Surrogate-model predictions

compound  functional  work of separation [J/m²]
P63/mmc Ru(0001) on Pm-3n Nb3Au(111)  ML-r²SCAN+rVV10  5.29
RuO2 (100) [P4_2/mnm]/MnPt (110) [P4/mmm]  ML-r²SCAN+rVV10  2.72